Estimates, from a fitted model

# ML-estimated melting point [K]; ML-estimated enthalpy of formation ΔH_f [eV per atom]; ML-estimated volume per atom [Å³]; ML-estimated Debye characteristic temperature [K]
RbTe2: 800 -0.64 40.3 133
In8Mo3 (#12): 1300 0.02 20.9 266
GdIn2: 1500 -0.58 25.7 202
B2I3Cl3: 270 -0.59 33.3 103
Br6K3La: 900 -2.14 36.8 146
P1.875Si0.625Ge2.6Ag0.89 (F-43m): 950 -0.07 20.2 319
PF3: 180 -2.43 17.53 160
CrIr: 2300 -0.18 13.22 442